Neural-network predictions

[ML-DFT-r2SCAN] ZnAlMoO4 (P-4m2): ε∞ (r2SCAN) = 4.4
[ML-DFT-HSE06] BaSb2B2O7 (R32, No. 155): ε∞ = 3.7
[ML-HSE06, on the structure from r2SCAN] BiInMg3S6 (Cm, No. 8): ion-clamped dielectric constant from the HSE06 hybrid functional = 5.7
[ML-DFT-r2SCAN] ZnCdMg2Se4 (I-42m, No. 121): ε∞ (r2SCAN) = 5.2
[ML-DFT-HSE06] ZnSb7S4IO7 (R3m, No. 160): ε∞ = 6.3
[ML-r2SCAN and r2SCAN+rVV10] ZnSb2S4 (C2/m, No. 12): ε∞ = 9
[ML-DFT-r2SCAN] HfGa2O5 (P2/m, No. 10): ε∞ (r2SCAN) = 3.7
[ML-r2SCAN+U and HSE06] TiFeSbO6 (P312, No. 149): ε∞ = 5.1
[ML-HSE06, on the structure from r2SCAN] MnCoLi3O5 (C2/m, No. 12): ion-clamped dielectric constant from the HSE06 hybrid functional = 4.8
[ML-DFT-r2SCAN] Ag2BaSiS4 (I222, No. 23): ε∞ (r2SCAN) = 5.6
[ML-DFT-r2SCAN] InB3P4 (P2/c, No. 13): ε∞ = 12
[ML-DFT-HSE06] Mg2SiO4 (magnesium orthosilicate) (Imma, No. 74): ε∞ = 2.8
[ML-r2SCAN+U and HSE06] Cr3ScF12 (C2, No. 5): ε∞ = 2.4
[ML-DFT-r2SCAN] HgSr4GeS4O2 (P-1, No. 2): ε∞ (r2SCAN) = 4.9
[ML-DFT-HSE06] CrTa3P6O24 (R3, No. 146): ε∞ = 2.9
[ML-DFT-r2SCAN] Ca12Ti3PdO20 (Pm): ε∞ = 4.3